Estimates, from a fitted model

# ML-estimated fundamental gap [eV]; ML-estimated volume modulus [GPa]; ML-estimated characteristic Debye temperature [kelvins]; ML-estimated enthalpy of formation from the elements [eV/atom]; ML-estimated indentation hardness [GPa]
Rb3In0.09Ga2.91Ge7Se20 | 2.27 23.6 187 -0.66 2.7
RbLuTe2O6 | 3.71 34.5 229 -2.03 3.3
Mn0.55Cd0.45O (#186) | 2.44 135 382 -1.71 4.7
Cu0.3Cd0.7Cr2Se4 | 1.02 76 235 -0.69 3.4
Rb2Ti0.2Sn0.8Br6 | 2.14 12.3 125 -1.46 0.73
La2Ga0.33Sb0.85Ce0.15S5 | 1.91 56 266 -1.76 2.6
H1.8Br0.2 (P63/mmc) | 8.81 3.12 165 0.14 0.56
Ge0.9Al0.1S2 | 3.19 23.5 251 -0.50 2.3
Mn2Si0.9Mo0.1O4 | 4.15 128 508 -2.49 6.9
Sr2.4Ba1.6Sb3S8Cl | 2.04 34.5 226 -1.45 1.4
V0.82S0.18O2 | 1.31 68 442 -2.26 6.4
Ag2GeTe1.54Se1.46 | 0.61 40.4 151 -0.17 1.3
Rb2.97Cs0.03Sb | 1.03 12.6 128 -0.46 0.49
K4Rb6Pd5Br20 | 1.71 12.3 136 -1.40 0.68
MgAl1.7Ga0.3S4 | 3.98 75 426 -1.43 4.0
Ba3H8TiI4O7 | 3.11 24.3 205 -1.82 1.7